Machine-learning estimates, not calculations

formula & symmetry & case & theory & remark & result \\
\hline
wurtzite ZnO & - & Li on Zn's site next to Te on O's site & surrogate HSE06 & shallow levels aren't counted & +1/0 level, VBM-referenced 1.03 eV \\
wurtzite GaN & - & Cu interstitial next to a single B atom replacing Ga & estimated HSE06 & shallow levels aren't counted & +2/+1 level relative to the VBM 0.81 eV \\
germanium & - & nitrogen on the germanium site paired with substitutional oxygen on the germanium sublattice & surrogate HSE06 & shallow levels aren't counted & location of ε(0/-1) above the valence band edge 0.68 eV \\
c-BN & - & Ca on the B sublattice paired with the V_N defect at nearest-neighbour distance & ML-estimated HSE06 & shallow levels aren't counted & thermodynamic 0/-1 level above the valence band 4.75 eV \\
monoclinic HfO2 & P21/c & nearest-neighbour pair of one Ba atom in place of a host Hf atom and Mo at a site normally held by Hf & ML-predicted HSE06 & shallow levels aren't counted & ε(-1/-2) − E_V 3.77 eV \\
rutile TiO2 & P42/mnm & C-on-O substitution next to In substituting for Ti & surrogate HSE06 & shallow levels aren't counted & ε(+5/+3) − E_V 2.14 eV \\
c-In2O3 & - & Ti on In's site next to interstitial N & ML-predicted HSE06 & shallow levels aren't counted & ε(+1/0) referenced to the valence band edge 1.72 eV \\
diamond cubic Si & Fd-3m & single Fe interstitial adjacent to a single Sn atom replacing Si & estimated HSE06 & shallow levels aren't counted & (+1/0) level measured from the valence band maximum 0.79 eV \\
quartz (SiO2) & P3221 & complex of Cu replacing a Si atom and a S atom occupying an O site & ML-predicted HSE06 & shallow levels aren't counted & transition level above valence band (-1/-2) 5.37 eV \\
MgO & Fm-3m & Ga_Mg-Mn_i complex & estimated HSE06 & shallow levels aren't counted & transition level above valence band (+2/+1) 4.05 eV \\
zinc-blende GaAs & - & one F atom in place of a host As atom adjacent to one N atom in place of a host As atom & surrogate HSE06 & shallow levels aren't counted & transition level above valence band (+2/+1) 0.65 eV \\
bulk 2H-WS2 & - & nearest-neighbour configuration of Ti at a site normally held by W and a single O interstitial & estimated HSE06 & shallow levels aren't counted & transition level above valence band (-1/-2) 0.8 eV \\